{"formula": "film of Ga (010) on LiYF4 (112) (scheelite type)", "xc": "ML-r2SCAN+rVV10 with HSE06 band edges", "Schottky barrier Φn [eV]": 4.1}
{"formula": "film of Bi (0001) on Sr-terminated SrZrO3 (101) (orthorhombic perovskite type)", "xc": "ML-r2SCAN+rVV10 with HSE06 band edges", "Schottky barrier Φn [eV]": 2.9}